crystal & space group & method & cohesive energy of the solid [eV per atom] \\
\hline
LiSrYSe$_3$ & Cmcm, No. 63 & ML-r²SCAN+rVV10 & 4.78 \\